Q: What does ML-r²SCAN+rVV10 give for the R-3m RbSmS<sub>2</sub>(10-14)/P6<sub>3</sub>mc CdSe(11-20) interface?
A: The interfacial dipole energy is -1.35 eV.

Task: estimate the ML-r2SCAN result for a neutral missing tellurium atom (VTe) in Ag<sub>2</sub>Al<sub>2</sub>TeS<sub>3</sub> in C2 (Te-rich).
Answer: formation energy before relaxation 3.82 eV